Values estimated by a neural network (not calculations).

ML-r²SCAN+rVV10 with HSE06 band edges predicts that a Fm-3m HoAs(100)/I4/mmm Na3PaF8(001) Schottky contact (remark: this method failed a lab check; 4f levels left out) has a ΦBn of 0.69 eV.
ML-r2SCAN predicts that Ca8ZnIn2 (space group No. 12) has a plasma frequency ωp of 1.81 eV.
ML-r2SCAN predicts that Yb2Ti2Cd (space group No. 127) has a predicted E_gap of 0.00 eV.
ML-HSE06 predicts that amorphous Ge67Y24Sc9 oxynitride with 33% N (remark: a learned potential made the glass) has a predicted gap with tail states of 3.79 eV.